Estimated by a model fitted to DFT

We ran ML-r2SCAN+rVV10 on ScPd3(110)/AlInAs2(001) [zincblende (100)] (remark: this method failed a lab check: work of separation) and found that its work of separation is 2.33 J/m².